Output of a DFT surrogate for known or invented materials

1. GeNiPt (I4mm): ML-r2SCAN Fermi-level density of states 0.339 per eV per atom
2. rubidium silver vanadium bromide (Rb₃Ag₂VBr₉) (P3̄m1): ML-r2SCAN+U+rVV10 Fermi-level density of states 0.236 per eV per atom
3. Ca4AgAu3 (Pmm2): ML-r2SCAN Fermi-level density of states 0.566 per eV per atom
4. Ca6PN (P-31m): ML-r2SCAN+rVV10 Fermi-level density of states 0.506 per eV per atom